- MgMnGa2Au3 (R3m): ML-r2SCAN direction-averaged coefficient of linear thermal expansion (CLTE) at room temperature 17.6 ppm/K
- C2H8Li2N10O3 (P-1): ML-r²SCAN+rVV10, quasi-harmonic to first order mean linear thermal expansion coefficient at room temperature from r2SCAN 23.8 ppm/K